Estimated by a model fitted to DFT

- 4H-SiC (space group P63mc), C on Si's site next to Zn on Si's site: surrogate HSE06 E_bind (C_Si (q = 0) + Zn_Si (q = +1) → (C_Si-Zn_Si) (q = +1), positive if bound) 0.37 eV
- Si, interstitial nickel adjacent to interstitial fluorine: estimated HSE06 (remark: shallow levels aren't counted) transition level (-1/+1) above E_v 0.73 eV